Wherever a method is named below, the value is a machine-learned estimate of what it would give, not a calculation or measurement. Some random noise has been added.

Result for a pair made of a substitutional antimony impurity at the carbon site and a substitutional chromium impurity at the silicon site (SbC–CrSi) in 3C-silicon carbide, ML-estimated HSE level, association energy (energy cost of separating the pair) for neutral pair from neutral constituents: 1.9 eV.
The ML-estimated r²SCAN+rVV10 relaxed separation work for the Sn(100)/B-terminated ZrB₂(0001) interface with 6.2 atoms/nm² of Si (remark: this method has passed no lab check, and failed one on pairs that react) is 1.25 J/m2.
Turning to the Rh(001)/corundum-structured Al₂O₃(0001) stack with 10.2 atoms of B per square nanometre between the layers (remark: not checked against measurements), the ML-estimated r²SCAN relaxed adhesion energy (work per area to split the interface, minimized over which surface keeps the impurity) amounts to 1.12 J/m2.
We report the ML-estimated r²SCAN best-site segregation energy (interface minus semiconductor interior) for an extra Cu atom between lattice sites at the La₅Si₃/Ge(001) interface (remark: an idealized interface) as about -1.8 eV.
ML-estimated r²SCAN | Pd₂Si(112̄1) covered first with 12.2 atoms of H per square nanometre and then with Sn(100) (remark: not checked against measurements) | relaxed separation work | about 0.53 J/m2
